ML-r2SCAN+rVV10 gives monoclinic C44H26 in Pc a formation enthalpy of 0.1 eV atom⁻¹.